Estimated by a model fitted to DFT

Crystal & Functional & Remark & Interface separation energy [J m⁻²] \\
\hline
I4/mmm HfH2(112) on R-3m KLaTe2(0001) & ML-predicted r2SCAN+rVV10 & this method failed a lab check: work of separation & 0.49 \\
SrMg₂N₂(10-11) [P-3m1]/Te(10-10) [P3₁21] & ML-predicted r2SCAN+rVV10 & - & 0.59 \\
MgPd(110) [Pm-3m]/La₂Zr₂O₇(110) [Fd-3m] & ML-predicted r2SCAN+rVV10 & this method failed a lab check: work of separation & 0.77 \\
LaZn₅(10-10) [P6/mmm]/NbC(100) [Fm-3m] & ML-predicted r2SCAN+rVV10 & - & 1.78 \\
ScPt₃(110) [Pm-3m]/YPt₂(110) [Fd-3m] & ML-predicted r2SCAN+rVV10 & - & 4.41 \\
Ir₃Si(001) [I4/mcm]/TlBr(100) [Pm-3m] & ML-predicted r2SCAN+rVV10 & this method failed a lab check: work of separation & 0.65 \\
NbC(100) [Fm-3m]/SiO₂(001) [P4₁2₁2] & ML-predicted r2SCAN+rVV10 & this method failed a lab check: work of separation & 1.42 \\
I222 Ag2BaSnS4(010) on P63/mmc InSe(0001) & ML-predicted r2SCAN+rVV10 & - & 0.23 \\
TlCl(100) [Pm-3m]/Cu₃TaS₄(100) [P-43m] & ML-predicted r2SCAN+rVV10 & - & 0.6 \\
Fm-3m HfN(100) on Fm-3m Tl2PtCl6(100) & ML-predicted r2SCAN+rVV10 & this method failed a lab check: work of separation & 0.95 \\
Au(100) [Fm-3m]/MgRh₂O₄(110) [Fd-3m] & ML-predicted r2SCAN+rVV10 & this method failed a lab check: work of separation & 2.03 \\
Fm-3m InTe(100) on I4/mmm Y2BiO2(001) & ML-predicted r2SCAN+rVV10 & - & 1.98 \\
P4/mbm Nb3Si2(100) on Fm-3m PbTe(110) & ML-predicted r2SCAN+rVV10 & this method failed a lab check: work of separation & 1.96 \\
MoO₂(001) [P4₂/mnm]/TaO₂(100) [P4₂/mnm] & ML-predicted r2SCAN+rVV10 & - & 1.38 \\
Pm-3m LaPb3(110) on I-42d CdSnAs2(110) & ML-predicted r2SCAN+rVV10 & this method failed a lab check: work of separation & 1.14 \\
Hf₂Si(001) [I4/mcm]/BaHBr(001) [P4/nmm] & ML-predicted r2SCAN+rVV10 & this method failed a lab check: work of separation & 0.66 \\
V₃Si(100) [Pm-3n]/LaS(100) [Fm-3m] & ML-predicted r2SCAN+rVV10 & - & 1.9 \\
P63/mmc Ti2AlN(0001) on Fm-3m PbSe(100) & ML-predicted r2SCAN+rVV10 & this method failed a lab check: work of separation & 3.06 \\
HoHg(100) [Pm-3m]/AuZn(100) [Pm-3m] & ML-predicted r2SCAN+rVV10 & - & 3.17 \\
NiSi₂(110) [Fm-3m]/TiRu(111) [Pm-3m] & ML-predicted r2SCAN+rVV10 & - & 4.37 \\
Fm-3m PtSn2(110) on P42/mnm MgF2(110) & ML-predicted r2SCAN+rVV10 & this method failed a lab check: work of separation & 0.31 \\
LuRh₂(110) [Fd-3m]/ZrO₂(100) [P4₂/nmc] & ML-predicted r2SCAN+rVV10 & this method failed a lab check: work of separation & 2.02 \\
Ag₃Sn(021) [Pmmn]/Hf(10-11) [P6₃/mmc] & ML-predicted r2SCAN+rVV10 & - & 2.96 \\
CoPt(101) [P4/mmm]/TaN(10-11) [P-6m2] & ML-predicted r2SCAN+rVV10 & - & 4.41 \\